Surrogate-model predictions

{"compound": "zinc-blende ZnTe", "space_group": "F-43m", "system": "migration of the Ti interstitial, q=0", "method": "ML-predicted DFT (r2SCAN)", "migration barrier [eV]": 1.11}
{"compound": "zinc-blende indium phosphide", "space_group": "F-43m", "system": "migration of the vanadium interstitial, q=+2", "method": "surrogate DFT (r2SCAN)", "migration barrier [eV]": 1.38}
{"compound": "wurtzite zinc oxide", "space_group": "P6₃mc", "system": "Zn-vacancy-assisted migration of Zn-site In, q=-1", "method": "estimated DFT (r2SCAN)", "migration barrier [eV]": 1.2}
{"compound": "GaSb", "space_group": "F-43m", "system": "Ba migration by the interstitial mechanism, zinc-blende, charge +2", "method": "ML-hybrid DFT (HSE06)", "migration barrier [eV]": 1.42}
{"compound": "bulk 2H-tungsten disulfide", "space_group": "P6₃/mmc", "system": "migration of the Ta interstitial, q=-1", "method": "ML-predicted DFT (r2SCAN)", "migration barrier [eV]": 1.55}
{"compound": "rock-salt magnesium oxide", "space_group": "Fm-3m", "system": "migration of the Nb interstitial, q=+5", "method": "ML-estimated hybrid DFT (HSE06)", "migration barrier [eV]": 3.14}
{"compound": "diamond-cubic germanium", "space_group": "Fd-3m", "system": "migration of the Cl interstitial, q=-1", "method": "estimated DFT (r2SCAN)", "migration barrier [eV]": 1.24}
{"compound": "4H-silicon carbide", "space_group": "P6₃mc", "system": "migration of the Cu interstitial, q=-1", "method": "estimated DFT (r2SCAN)", "migration barrier [eV]": 1.48}